Machine-learning estimates (not calculations).

[ML-r²SCAN] Sn5AgNi19Ti2 (Cmmm): predicted bandgap energy = 0.0 eV